# Surrogate-model predictions for known or invented materials (not simulated directly)

Compound, Method, Remark, Result
"InAs0.375P0.625/In0.25Ga0.75As heterostructure, (001) orientation, at the in-plane lattice constant of GaSb", ML-HSE06 with spin–orbit coupling, this method failed a lab check, VBO (InAs0.375P0.625 relative to In0.25Ga0.75As) -0.39 eV
"Ge/AlAs0.375P0.625 heterostructure, (001) orientation, at the in-plane lattice constant of Si0.96875Sn0.03125", ML-HSE06 with spin–orbit coupling, this method failed a lab check, VBO (Ge relative to AlAs0.375P0.625) 1.58 eV
"In0.4375Al0.5625Sb/AlSb heterostructure, (001) orientation, at the in-plane lattice constant of In0.5Al0.5Sb", ML-HSE06 with spin–orbit coupling, this method failed a lab check, VBO (In0.4375Al0.5625Sb relative to AlSb) 0.08 eV
"AlAs0.1875Sb0.8125/ZnS0.25Se0.25Te0.5 heterostructure, (001) orientation, at the in-plane lattice constant of GaSb", ML-HSE06 with spin–orbit coupling, this method failed a lab check, VBO (AlAs0.1875Sb0.8125 relative to ZnS0.25Se0.25Te0.5) 0.47 eV
"InAs0.625P0.375/InP heterostructure, (001) orientation, at the in-plane lattice constant of AlAs0.25Sb0.75", ML-HSE06 with spin–orbit coupling, this method failed a lab check, VBO (InAs0.625P0.375 relative to InP) 0.18 eV
"Zn0.8125Mg0.1875Se/In0.4375Ga0.5625As0.6875P0.3125 heterostructure, (001) orientation, at the in-plane lattice constant of ZnSe", ML-HSE06 with spin–orbit coupling, this method failed a lab check, VBO (Zn0.8125Mg0.1875Se relative to In0.4375Ga0.5625As0.6875P0.3125) -1.04 eV
"Ge/AlAs0.25P0.75 heterostructure, (001) orientation, at the in-plane lattice constant of Si0.6875Ge0.3125", ML-HSE06 with spin–orbit coupling, this method failed a lab check, VBO (Ge relative to AlAs0.25P0.75) 1.64 eV
"In0.5Ga0.5As/In0.625Ga0.375As0.5P0.5 heterostructure, (001) orientation, at the in-plane lattice constant of InP", ML-HSE06 with spin–orbit coupling, this method failed a lab check, VBO (In0.5Ga0.5As relative to In0.625Ga0.375As0.5P0.5) 0.16 eV